compound	space group	functional	remark	result
Cu$_8$GeS$_6$	I-43d, No. 220	ML-r²SCAN shifted to the HSE06 gap	-	onset of direct absorption at 1 per μm 1.72 eV
copper gallium iron oxide (CuGaFeO$_4$)	P4$_1$22, No. 91	ML-r²SCAN	-	longitudinal sound speed 7.06 km/s
TiN(001) coating on MgWO$_4$(010) (wolframite type)	-	ML-r²SCAN+rVV10	this method failed a lab check	contact angle 124 degrees
La$_8$MgAg$_2$ intermetallic	C2/m, No. 12	ML-r²SCAN	-	interband ε2 (0.5 eV) 96
YbH$_{30}$C$_{27}$N$_6$O$_{12}$	P-1, No. 2	ML-r²SCAN+rVV10	-	distance to the next valence band 0.133 eV
calcium scandium hafnium phosphide (Ca$_2$ScHfP$_4$)	P2/m, No. 10	ML-r²SCAN	-	permittivity at 633 nm (ε1) 3.1
HfP$_2$S$_6$	Fdd2, No. 43	ML-r²SCAN	-	vibrational free energy (298 K) 6 meV/atom
CaGaH5	Pnma	ML-r²SCAN	-	mean longitudinal polar phonon 69.5 meV